Sample: ThC5. Known ML-estimated formation enthalpy: -0.23 eV/atom.